A fitted model's guesses for possibly hypothetical materials.

With ML-r2SCAN with HSE06 band edges, we obtain for N incorporated on the O sublattice (NO) in Mg2Si3O8 (P21/c) (Δμ at the growth limit of lowest defect ΔHf) (remark: further charges may be stable) a formation energy E_f of the defect with charge +1 for a Fermi level at the top of the valence band of 2.02 eV. Calculations on FeCo4Pt2Zn (Amm2) with ML-r2SCAN yield a magnetic energy difference ΔE = E_other − EFM (lowest-energy other order) of 51 meV per magnetic atom. Calculations on a film of GaF3 (10-14) on Ba2CaWO6 (112), lattice match 3 with ML-r2SCAN+rVV10 with HSE06 band edges yield a CBM of GaF3 relative to Ba2CaWO6 of 0.48 eV. Calculations on ScMgAg2 (P4/mmm) with ML-r2SCAN yield an E_coh (SOC) of 3.14 eV/atom.